Properties predicted by machine learning for materials that may not exist.

a-Y–Al–Si–O–N (15.9 at.% Y, 13.8 at.% Al, 13.3 at.% Si, 28.5 at.% O and 28.5 at.% N) by ML-r2SCAN (remark: a learned potential made the glass) → static dielectric constant 13.4
GaNi4AgAu16 (No. 156) by ML-r2SCAN → predicted band gap 0.00 eV